* Li2ZnSnO4 (I-42m), (110) surface: ML-DFT (r2SCAN) ionisation energy 6.29 eV
* a-S-Ge-Si (17 at.% Ge and 11 at.% Si, balance S): ML-r2SCAN+D3 (remark: a learned potential made the glass) predicted bandgap without tail states 2.53 eV